Estimated by a model fitted to DFT

surrogate r2SCAN+rVV10 run on Al(111)/CeO2(111) stack (remark: this method failed a lab check: a work of adhesion's change between two substrates) finished: work of separation = 1.8 J/m²